# A fitted model's guesses for possibly hypothetical materials (not calculations)

With ML-DD-RSH-CAM, we obtain for V on Sb's site in AgGeSbO5 (C2/c) (remark: further charges may be stable) a (0/-) charge transition level above the VBM of 1.72 eV.
Calculations on a hexagonal hafnium diboride (10-11)/rock-salt cadmium oxide (100) junction with ML-r²SCAN+rVV10 (remark: this method failed a lab check) yield a work of separation W_sep of 2.36 J/m2.
Calculations on β-Al0.75Ga1.25O3/β-Al1.5Ga0.5O3 on β-Al0.25Ga1.75O3(−201) with an ML model of a dielectric-dependent hybrid+SOC (remark: this method failed a lab check) yield a valence band discontinuity ΔEv (positive if higher in the first layer) of 0.26 eV.
Calculations on Ba4InO12Ta2Tl (R-3, No. 148) with ML-r²SCAN yield a rigidity modulus of 69 GPa.